Estimated by a model fitted to DFT

Crystal & Space group & Case & Theory & Remark & Result \\
\hline
baddeleyite-type hafnia & - & Cd-Co pair (Cd$_{\mathrm{Hf}}$–Co$_{\mathrm{i}}$) & ML-estimated HSE06 hybrid DFT & shallow levels aren't counted & E(−2/−3) - E$_{VBM}$ 5.44 eV \\
alpha-quartz silicon dioxide & P3$_{2}$21 & Zn-H pair (Zn$_{\mathrm{Si}}$–H$_{\mathrm{i}}$) & surrogate HSE06 hybrid DFT & - & pair binding energy (neutral pair from neutral constituents, positive = bound) 6.09 eV \\